Neural-network predictions for known or invented materials (not calculations).

Q: What does ML-r2SCAN+rVV10 with HSE06 band edges give for zinc-blende beryllium telluride (100) with a trigonal tantalum hemicarbide (0001) overlayer, lattice match 2 (remark: this method failed a lab check)?
A: The p-type SBH is 0.85 eV.